Estimates, from a fitted model

# ML-estimated compression modulus [GPa]; ML-estimated volume per atom V₀ [Å³]
CoGdO3, 180 10.54
Tl4PbBr6, 18 33.2
Co2YbB2C, 190 10.46
CeTe1.65Se0.2, 59 30.4
GdSi0.12Sn1.88, 63 25.6
R3m LiClO3, 27 12.67
BiYbO3, 100 14.50
R-3c AlInO3, 210 10.29